- tetragonal CsRbI$_{2}$ (No. 123): ML-r²SCAN shifted to the HSE06 gap+SOC direct absorption at 589 nm 0 per μm
- monoclinic LaInCl$_{6}$ (No. 5): ML-r²SCAN shifted to the HSE06 gap+SOC direct absorption at 589 nm 0 per μm
- tetragonal Na$_{2}$CaP$_{4}$O$_{12}$ (No. 125): ML-r²SCAN shifted to the HSE06 gap direct absorption at 589 nm 0 per μm
- Cs2KLaCl6 (Fm-3m): ML-r²SCAN+rVV10 shifted to the HSE06 gap direct absorption at 589 nm 0 per μm